Task: estimate the ML-HSE06+SOC result for the GaSb/InxGa1−xSb (x = 0.375) heterojunction, strained to InAs (001) (remark: this method failed a lab check).
Answer: CBO (second layer relative to the first layer) -0.14 eV

Task: estimate the ML-r2SCAN result for Pt8Ni2Ti (space group C2/m, no. 12).
Answer: intrinsic resistivity at 300 K 38.0 micro-ohm cm

Task: estimate the ML-HSE06 on a learned potential's paths result for V(In) migration in TlInO3 (space group P6_3/mmc, no. 194) (ion charge: 3, path: the easiest).
Answer: migration energy 2.14 eV

Q: What does ML-r2SCAN give for NiVSi (space group F-43m, no. 216)?
A: The estimated Eg is 0.00 eV.